FrGaGeAs₄ (P312) by ML-r²SCAN+rVV10 → enthalpy of formation -0.32 eV per atom
ML InSe supported on ZrSiSe by ML-r²SCAN+rVV10 with HSE06 band edges (remark: this method failed a lab check) → electron barrier height 0.83 eV
amorphous Hf84Ni14Zr2 oxide by ML-r²SCAN+rVV10 (remark: a learned potential made the glass) → energy of formation ΔEf -3.55 eV per atom
Hf₅Ni₄Cu (P4/mmm) by ML-r²SCAN → compression modulus 157 GPa